# Values estimated by a neural network (not first-principles results)

Crystal	Theory	Remark	Reversible work of separation per unit interface area [J/m²]
CaI2 homobilayer	ML-r2SCAN+rVV10	this method failed a lab check	0.163
bilayer Fe2AlSe4	ML-r2SCAN+rVV10	this method failed a lab check	0.317